AlAs₁₋ₓSbₓ (x = 0.0625)/In₀.₁₂₅Al₀.₈₇₅As₀.₇₅P₀.₂₅ heterojunction, pseudomorphic on GaAs(001)
functional: ML-HSE06+SOC
remark: this method failed a lab check
conduction band offset E_c(In₀.₁₂₅Al₀.₈₇₅As₀.₇₅P₀.₂₅) − E_c(AlAs₀.₉₃₇₅Sb₀.₀₆₂₅): 0.00 eV

Cs2 I4 Pd1 [P4/mmm]
functional: ML-r2SCAN+rVV10
bulk modulus B_0: 11.0 GPa

Ag (111) bonded to zinc blende-structured BN (110)
functional: ML-r2SCAN+rVV10 with HSE06 band edges
Schottky barrier to the conduction band: 2.07 eV

VZn3 on ZnO(0001)
functional: ML-r2SCAN with HSE06 band edges
remark: this method failed a lab check
Schottky barrier to the conduction band: -0.32 eV

Au2 Dy1 Si2 [I4/mmm]
functional: ML-r2SCAN
resistivity ρ at 300 K: 17.5 μΩ-cm

Ti6InC [R-3], (10-11) surface
functional: ML-r2SCAN
work function φ: 3.87 eV

I41/amd SrCu2O2(100) on Fm-3m SnTe(100)
functional: ML-r2SCAN+rVV10 with HSE06 band edges
valence band offset E_v(SrCu₂O₂) − E_v(SnTe): -1.37 eV

amorphous Si49Al42Ti9 oxynitride with 36% N
functional: ML-r2SCAN
remark: a learned potential made the glass
estimated band gap E_g including band-tail states: 2.13 eV

melt-quenched amorphous Si₁₆.₆Ba₁₅.₈P₅.₃O₆₂.₃
functional: ML-r2SCAN+rVV10
remark: a learned potential made the glass
Young's modulus (Y): 48.4 GPa

Sr1 Tl3 [Pm3̄m]
functional: ML-PBEsol
G: 16.4 GPa

In16 S21 Se3 [P3₁21]
functional: ML-r2SCAN+rVV10
bulk modulus B_0: 42.6 GPa

Al1 Zr2 [Cmcm]
functional: ML-r2SCAN
intraband plasma frequency: 3.38 eV

Ni₂P/ZnO (0001̄) interface
functional: ML-r2SCAN with HSE06 band edges
remark: this method failed a lab check
Schottky barrier to the conduction band: -0.09 eV

C15H13Cl2NOS [P-1]
functional: ML-r2SCAN+rVV10
bulk modulus B_0: 11.8 GPa

As4 Cd1 In2 Si1 [I4̄2m], (1 1 0) face, from the bulk band edges
functional: ML-r2SCAN+rVV10
E_vac − E_VBM: 5.20 eV

P3̄m1 ZrS₂ (0001)/Fm3̄m Na₂O (110) junction
functional: ML-r2SCAN+rVV10 with HSE06 band edges
valence band offset E_v(ZrS₂) − E_v(Na₂O): -0.47 eV

Li2 O4 Rb1 V1 [P2₁/m]
functional: ML-r2SCAN
electron effective mass: 10.2 m0

amorphous Ga88Al12 oxynitride with 23% N
functional: an ML model of a learned potential
density: 4.23 g/cm³

P6̄m2 WC (101̄0) on a Fm3̄m NaBr (100) substrate
functional: ML-r2SCAN+rVV10
remark: this method failed a lab check
work of separation (WoS): 0.30 J/m^2

Nd2MgPd2 [P4/mbm]
functional: ML-r2SCAN
resistivity ρ at 300 K: 47 μΩ-cm

amorphous Y54Ge25Al21 oxide
functional: ML-r2SCAN
remark: a learned potential made the glass
estimated band gap E_g including band-tail states: 4.06 eV

R3m KBrO₃ (112̄0)/P6₃/mmc BaAgP (112̄0) junction, fit 3
functional: ML-r2SCAN+rVV10 with HSE06 band edges
valence band offset E_v(KBrO₃) − E_v(BaAgP): -3.85 eV

melt-quenched amorphous Zr₁₆.₈Sr₁₆.₄Al₆.₈O₆₀.₁
functional: ML-r2SCAN
remark: a learned potential made the glass
ε(0): 15.5

amorphous Al44Si30La26 oxide
functional: an ML model of a learned potential
density: 3.75 g/cm³